# Machine-learning estimates for possibly hypothetical materials

Crystal; Symmetry; Case; Functional; Result
Y3FeS6; R-3; -; ML-DFT (r2SCAN); predicted band gap 0.84 eV
Sr7Hf(AlO3)6; #148; for T = 300 K; ML-DFT (r2SCAN); isotopically pure lattice thermal conductivity 1.36 W/(m K)
Ba2Pd3O8 (barium palladium oxide); #12; -; ML-DFT (r2SCAN); electronic permittivity 6.35
Ba5Ta4O14 (barium tantalum oxide); #229; -; ML-DFT (r2SCAN); predicted band gap 0.00 eV